compound & symmetry & case & method & remark & result \\
\hline
BaZnO$_{2}$(0001)/cubic SrZrO$_{3}$(110) & - & - & ML-r2SCAN+rVV10 with HSE06 band edges & - & valence band offset E$_{v}$(BaZnO$_{2}$) − E$_{v}$(SrZrO$_{3}$) 0.5 eV \\
CuInGe$_{2}$Ta$_{4}$ & I-4 & - & ML-r2SCAN+rVV10 & - & estimated bandgap energy 0.0 eV \\
Cu & Fm-3m & dilute Pt solute & ML-DFT (r2SCAN) & - & solution energy relative to the elemental solute -0.6 eV \\
RbLaO$_{2}$(10-11) grown on MgCl$_{2}$(0001) & - & - & ML-r2SCAN+rVV10 & this method failed a lab check & work of separation per unit area 0.1 J m-2 \\
CuInTe$_{2}$ (copper indium telluride) & I-42d & $\mathrm{Si_{In}}$ center & ML-hybrid DFT (HSE06) & further charges may be stable & (+/0) level relative to the valence band maximum 1.0 eV \\
MgAlF$_{5}$·2H$_{2}$O & Imma & - & ML-DFT (r2SCAN) & - & m$_{e}$* 0.6 m₀ \\
amorphous tin hafnium indium oxide (Hf/(Sn+Hf+In) = 0.17, In/(Sn+Hf+In) = 0.05) & - & - & ML-r2SCAN+rVV10 & a learned potential made the glass & formation energy E$_{f}$ -2.1 eV per atom \\
TiAlN$_{2}$(001) [rock salt (100)]/SrMnO$_{3}$(110) Schottky contact & - & - & ML-r2SCAN+rVV10 with HSE06 band edges & this method failed a lab check & φ$_{Bn}$ 0.1 eV \\
FeMo$_{5}$Si$_{2}$ & P-4m2 & - & ML-DFT (r2SCAN) & - & unscreened plasma frequency 3.6 eV \\
β-Al$_{0.5}$In$_{0.5}$GaO$_{3}$/β-AlIn$_{0.5}$Ga$_{0.5}$O$_{3}$ heterojunction (substrate: β-Al$_{0.25}$In$_{0.25}$Ga$_{1.5}$O$_{3}$(−201)) & - & - & an ML model of a dielectric-dependent hybrid with spin–orbit coupling & this method failed a lab check & conduction band offset E$_{c}$(β-AlIn$_{0.5}$Ga$_{0.5}$O$_{3}$) − E$_{c}$(β-Al$_{0.5}$In$_{0.5}$GaO$_{3}$) 0.2 eV \\
Nd2ScSi2 & P4/mbm & (310) surface & ML-DFT (r2SCAN) & - & work function 3.3 eV \\
ScPdSb(100)/Ge(100) & - & - & ML-r2SCAN+rVV10 with HSE06 band edges & - & valence band offset E$_{v}$(ScPdSb) − E$_{v}$(Ge) 0.1 eV \\
FeAl$_{3}$Si$_{2}$(001)/KTaO$_{3}$(100) Schottky contact & - & - & ML-r2SCAN+rVV10 with HSE06 band edges & this method failed a lab check & φ$_{Bn}$ -0.3 eV \\
NdN (neodymium nitride) & Fm-3m & (311) surface, from the bulk band edges & ML-DFT (r2SCAN) & 4f levels left out & ionization potential (IP) 2.7 eV \\
Al$_{2}$GaCsCl$_{8}$ & P2/m & - & ML-r2SCAN+rVV10 & - & formation enthalpy -1.8 eV per atom \\
Al$_{2}$MnTe$_{2}$S$_{2}$ & C2 & - & ML-r2SCAN and HSE06 & - & ε(0) 8 \\
LaCsF$_{4}$ & Pnma & $\mathrm{Sr_{Cs}}$ center & ML-r2SCAN with HSE06 band edges & further charges may be stable & (0/-) level relative to the valence band maximum 8.4 eV \\
MgLa$_{4}$Ca$_{3}$O$_{10}$ & Cmcm & - & ML-DFT (r2SCAN) & - & clamped-ion permittivity ε$_{∞}$ computed with the r2SCAN functional 4.1 \\
Ca2Rh3Pt & R-3m & - & ML-DFT (r2SCAN) & - & shear modulus μ 60 GPa \\
InGaN2 & I-42d & interstitial Li & ML-DD-RSH-CAM & further charges may be stable & (+/0) level relative to the valence band maximum 1.7 eV \\
Nb$_{2}$AlC(0001)/Bi$_{4}$Te$_{3}$(01-15) Schottky contact & - & - & ML-r2SCAN+rVV10 with HSE06 band edges & this method failed a lab check & φ$_{Bn}$ -0.1 eV \\
SnBeAsP & I2$_{1}$2$_{1}$2$_{1}$ & $\mathrm{O_{As}}$ center & ML-hybrid DFT (HSE06) & further charges may be stable & (+/0) level relative to the valence band maximum 0.2 eV \\
La2Al7Cu4Ag & Amm2 & - & ML-DFT (r2SCAN) & - & formation enthalpy -0.4 eV per atom \\
Ni$_{3}$Sn$_{4}$(001) grown on cubic ZrO$_{2}$(111) & - & - & ML-r2SCAN+rVV10 & this method failed a lab check & work of separation per unit area 0.8 J m-2 \\
Ru$_{2}$B$_{3}$/AlN(10-10) interface & - & - & ML-DFT (r2SCAN) & - & interfacial energy per unit area (γ$_{int}$) 2.2 J m-2 \\
ZnS$_{0.25}$Se$_{0.5625}$Te$_{0.1875}$/Si$_{0.875}$Sn$_{0.125}$ heterojunction (substrate: Ge(110)) & - & - & ML-HSE06 with spin–orbit coupling & this method failed a lab check & conduction band offset E$_{c}$(Si$_{0.875}$Sn$_{0.125}$) − E$_{c}$(ZnS$_{0.25}$Se$_{0.5625}$Te$_{0.1875}$) -0.3 eV \\
Sn$_{3}$W–a-Al$_{2}$O$_{3}$ interface & - & - & ML-DFT (r2SCAN) & a learned potential made the glass; this method failed a lab check & effective work function of the metal on the dielectric 4.3 eV \\
Sr$_{3}$GeO(100)/Ca$_{3}$WO$_{6}$(010) & - & - & ML-r2SCAN+rVV10 with HSE06 band edges & - & valence band offset E$_{v}$(Sr$_{3}$GeO) − E$_{v}$(Ca$_{3}$WO$_{6}$) 4.5 eV \\
Pt(111) grown on NbGe$_{2}$(10-10) & - & - & ML-r2SCAN+rVV10 & this method failed a lab check & work of separation per unit area 4.1 J m-2 \\
Bi$_{2}$TeO$_{6}$(010)/Gd$_{3}$GaO$_{6}$(110) & - & - & ML-r2SCAN+rVV10 with HSE06 band edges & 4f levels left out & valence band offset E$_{v}$(Bi$_{2}$TeO$_{6}$) − E$_{v}$(Gd$_{3}$GaO$_{6}$) -0.1 eV \\
fcc gold & - & isolated S solute atom & ML-DFT (r2SCAN) & - & solution energy relative to the elemental solute 1.4 eV \\
Mg$_{3}$Sb$_{2}$(10-11) grown on Cs$_{2}$ZrCl$_{6}$(110) & - & - & ML-r2SCAN+rVV10 & this method failed a lab check & work of separation per unit area 0.3 J m-2 \\